Surrogate-model predictions for materials that may not exist (not calculations).

compound & space group & theory & average volume per atom [Å³ per atom] \\
\hline
Ti$_{8}$FeGe$_{2}$N$_{2}$ & I4/mmm & ML-r2SCAN meta-GGA & 14 \\